# Estimates from a network trained on simulations for possibly hypothetical materials (not first-principles results)

Compound	Symmetry	Case	Functional	Remark	Result
In in Ru at 700 K	-	-	ML-r2SCAN meta-GGA	-	GB segregation free energy -0.73 eV
β-AlGaO₃/β-AlIn₀.₂₅Ga₀.₇₅O₃ heterojunction, pseudomorphic on β-Al₁.₂₅Ga₀.₇₅O₃(010)	-	-	an ML model of a dielectric-dependent hybrid + SOC	this method failed a lab check	valence-band edge of the first layer above that of the second layer 0.05 eV
AuIn₈Zn₇Ca₁₁	No. 187	-	ML-r2SCAN meta-GGA	-	predicted band gap 0.00 eV
BaSnV2O8	C2/m	-	ML-r2SCAN meta-GGA	-	clamped-ion dielectric permittivity ε(∞) 3.38
crystalline Sb₃Ag electrode on ZrO₂	-	-	ML-r2SCAN meta-GGA	a learned potential made the glass	unrelaxed work of separation 0.37 J/m²
V₂Lu₂O₇	No. 1	-	ML-r2SCAN+U and HSE06	-	static εr 20.6
AlTa₂Sc₁₅Ge₅As₅	No. 123	-	ML-r2SCAN meta-GGA	-	plasma frequency 2.01 eV
BiSe(0001) surface	No. 164	-	ML-RPBE	-	DFT-RPBE adsorption energy E_ads of H 1.19 eV
GaSb/Al₀.₀₆₂₅Ga₀.₉₃₇₅As₀.₃₁₂₅Sb₀.₆₈₇₅ heterojunction, pseudomorphic on InAs(001)	-	-	ML-HSE06 + SOC	this method failed a lab check	valence-band edge of the first layer above that of the second layer 0.09 eV
MnB₃₁N₃₂	No. 215	-	ML-r2SCAN meta-GGA	-	high-frequency dielectric constant ε∞ (r2SCAN) 5.18
Cd2InNbO6	Fm-3m	carriers: holes	ML-HSE06 with spin-orbit coupling where it matters, averaged at 300 K, over all directions	-	⟨mh*⟩ (HSE06) 2.04 m0
Al₄Pd₄Sr₃	No. 71	neutral V_Sr center, in the strontium-rich limit	ML-r2SCAN meta-GGA	-	energy of formation 2.48 eV